Within ML-DFT (r2SCAN), tetragonal W6CrNi (I4/mmm, #139) is found to have a plasma energy of 4.3 eV.
Within ML-DFT (r2SCAN), the V3Si/Ga2AsP(001) interface is found to have an interfacial energy γ of 0.6 J/m^2.
a NbC(100) contact to SrS(100), lattice match 2 was studied in ML-r2SCAN+rVV10 with HSE06 band edges (remark: this method failed a lab check), where its ΦBn equals 1.2 eV.
the Sn/Si0.90625Sn0.09375 heterojunction, strained to Si (001) was studied in ML-HSE06 + spin-orbit coupling (remark: this method failed a lab check), where its conduction band discontinuity ΔEc (positive if higher in Si0.90625Sn0.09375) equals -0.2 eV.
Within ML-DFT (r2SCAN), tetragonal ReAlSi (P4/nmm, #129) is found to have an elastic shear modulus of 179 GPa.
Within ML-r2SCAN with HSE06 band edges, the Fe2B/AlN(0001) interface (remark: this method failed a lab check) is found to have a ΦBn of 2.7 eV.
Within an ML model of a dielectric-dependent hybrid + spin-orbit coupling, β-Al0.5In0.5GaO3/β-Al0.5In0.25Ga1.25O3 on β-Al0.25In0.25Ga1.5O3(001) (remark: this method failed a lab check) is found to have a conduction band discontinuity ΔEc (positive if higher in β-Al0.5In0.25Ga1.25O3) of 0.2 eV.
Within ML-r2SCANh, monoclinic MgInGaSnN4 (Pc, #7) (remark: without LO-TO splitting) is found to have a highest-frequency Γ mode without LO–TO splitting of 683 cm⁻¹.
amorphous Fe0.87Y0.09La0.04 was studied in ML-DFT (r2SCAN) (remark: a learned potential made the glass), where its ΔEf equals 0.1 eV atom⁻¹.
tetragonal In2GeSe (I-42d, #122) was studied in ML-DFT (r2SCAN), where its αV/3 at 300 K equals 7 ×10⁻⁶ K⁻¹.
A (41-50)-oriented surface of rhombohedral Ir3Si2 (R-3c, #167) was studied in ML-DFT-PBEsol, where its electron work function equals 5.1 eV.
cubic TcF4 (Pm-3m, #221) was studied in ML-hybrid DFT (HSE06), where its estimated band gap equals 3.4 eV.
Within ML-r2SCAN+rVV10, amorphous Ga89Al11 oxide (remark: a learned potential made the glass) is found to have a modulus of elasticity in tension of 121 GPa.
the VRh/AlGaAs2(001) interface was studied in ML-DFT (r2SCAN), where its interfacial energy γ equals 0.5 J/m^2.
rhombohedral P4Au2O3F3 (R3m, #160) was studied in ML-DFT (r2SCAN), where its hole mass equals 1.5 m0.
triclinic SmNbO4 (P-1, #2) was studied in ML-hybrid DFT (HSE06) (remark: 4f levels left out), where its estimated band gap equals 5.2 eV.